Approximate values: calculated results with some random noise added.

For a system consisting of the Sb_Si defect coordinated to 1 Co and 3 Si at site 1 in plane 1 of Si/a-Co0.50Si0.50 junction sample 2, the approximate HSE06 + spin-orbit coupling electron SBH shift is about -0.3 eV.
Going by approximate r2SCAN meta-GGA, the migration energy in the (1 0 0) plane for diffusion of the Si(Ga)-Vac(Ga) complex in gallium sesquioxide (Ga2O3) (C2/m, monoclinic, β-phase, 2- charge state) (remark: r2SCAN's barrier changed by +0.40 eV from the smaller supercell to the larger, so it may not be converged in the cell's size) should be 2.75 eV.
With exchange and correlation described by approximate r2SCAN meta-GGA, the activation energy for diffusion (Ea) for diffusion of the Cr(Ti)-Vac(Ti) complex in titanium (Ti) (P6_3/mmc, hexagonal, hcp) is 3.03 eV.
If you need the migration energy in the (0 0 1) plane for S(i) migration in yttrium oxide fluoride (YOF) (R-3m, rhombohedral, rhombohedral, 2- charge state) (remark: In r2SCAN a form with the displaced host atom further from the guest, or the host further rearranged, lies up to 0.2 eV below the lowest compact form), approximate HSE06 hybrid DFT gives 1.03 eV.
For the C(O)–S(O) pair in baddeleyite-type hafnium(IV) oxide (remark: a level of C_O–S_O may be missing), we find the approximate HSE06 hybrid DFT association energy for neutral defects (positive if bound) to be about 2.05 eV.
For the conduction band offset (In0.1875Al0.8125As0.75Sb0.25 relative to In0.3125Al0.6875As0.875Sb0.125) of In0.3125Al0.6875As0.875Sb0.125/In0.1875Al0.8125As0.75Sb0.25 on InP(001), approximate HSE06 + spin-orbit coupling yields -0.08 eV.
